Provenance: each value below was estimated by a machine-learned model emulating the named method, and none was calculated or measured. Some random noise has been added.

We report the ML-estimated HSE06 trap binding energy (last interstitial only, all species neutral, positive if trapped) for a single N interstitial trapped by the Zn3V cluster in Ge as 3.40 eV.
The short answer is that the ML-estimated HSE06 defect-pair binding energy for the Cr_i defect in the first coordination shell of Hf at an interstitial site in germanium (remark: all defects neutral) is 1.6 eV.
The pair stabilization energy (energy saved by combining two neutral defects into a neutral complex) obtained with ML-estimated HSE06 for one Ge atom in place of a host Si atom directly beside interstitial Sc in silicon is 0.6 eV.
This section concerns Cu at an interstitial site added to the GaV complex in germanium, whose neutral-interstitial binding energy in ML-estimated HSE06 is 3.49 eV.
With exchange and correlation described by ML-estimated HSE06, the incremental interstitial binding energy for the Mo_i defect bound to a vacancy decorated with two C on adjacent substitutional sites in Si (Fd-3m) (remark: all defects neutral) is about 3.9 eV.
Based on ML-estimated HSE06, the pair binding energy (energy of the isolated neutral defects minus that of the neutral pair) for an interstitial Li atom with the F interstitial as its nearest neighbour in SiGe, ordered as zinc blende (the real alloy is random) is estimated at 1.0 eV.
Evaluating the total binding energy (fully separated minus clustered, neutral charge states throughout) for a dopant-vacancy complex of composition AlCV in silicon with ML-estimated HSE06 gives about 1.6 eV.
Estimated total complex binding energy (summed formation energies of the neutral constituents minus that of the neutral cluster) for the In2BiV cluster in Si (ML-estimated HSE06): about 5.3 eV.
The ML-estimated HSE06 data give the attachment energy (one extra neutral interstitial joining a neutral cluster, positive if bound) for the S interstitial attached to a vacancy decorated with one Mg on adjacent substitutional sites in Ge as 3.2 eV.
Using ML-estimated HSE06, we find that the binding energy (drop in energy from two distant neutral defects to one neutral pair) for the nearest-neighbour pair of one Re atom in place of a host Ge atom and the Hf_i defect in SiGe, ordered as zinc blende (the real alloy is random) is about 2.2 eV.
